Rough figures, taken from calculations and perturbed at random

The Mn$_{\mathrm{Ga}}$–Si$_{\mathrm{Ga}}$ center in alpha-gallium(III) nitride was studied in approximate HSE06, where its transition level below conduction band (+1/0) equals 2.2 eV. Within approximate HSE06, Be on Si's site in 4H-SiC [P63mc] is found to have a transition level below conduction band (0/-1) of 2.31 eV. The C$_{\mathrm{P}}$–P$_{\mathrm{In}}$ center in zinc-blende indium(III) phosphide [F$\bar{4}$3m] was studied in approximate HSE06, where its transition level below conduction band (0/-1) equals 0.28 eV. Within approximate HSE06, the C$_{\mathrm{Si}}$–Mg$_{\mathrm{Si}}$ center in β-silicon nitride [P6$_3$/m] is found to have a transition level below conduction band (0/-1) of 3.6 eV. Within approximate HSE06, the Ga$_{\mathrm{In}}$–Zn$_{\mathrm{In}}$ center in c-indium(III) oxide (remark: the host may rearrange around Ga_In–Zn_In(+1)) is found to have a transition level below conduction band (+1/0) of 1.76 eV. The V$_{\mathrm{O}}$–V$_{\mathrm{O}}$ center in ordered Hf$_{0.5}$Zr$_{0.5}$O$_2$ [Pc] (ordered alloy structure) was studied in approximate HSE06, where its transition level below conduction band (-2/-4) equals 0.62 eV. Within approximate HSE06, the C$_{\mathrm{O}}$–Ta$_{\mathrm{Zr}}$ center in monoclinic zirconium dioxide is found to have a transition level below conduction band (+5/-1) of 2.29 eV. Al on Si's site next to a vacancy of N in Si2N2O [Cmc21] was studied in approximate HSE06 (remark: Al_Si–v_N(+2) can rearrange into a lower defect; Al_Si–v_N can rearrange into a lower defect), where its transition level below conduction band (+2/0) equals 5.81 eV. Within approximate HSE06, the N$_{\mathrm{O}}$–N$_{\mathrm{O}}$ center in corundum (aluminum oxide) (remark: N_O–N_O(+4) may not be converged; the host may rearrange around N_O–N_O(+3); the host may rearrange around N_O–N_O(+4)) is found to have a transition level below conduction band (+4/+3) of 7.77 eV.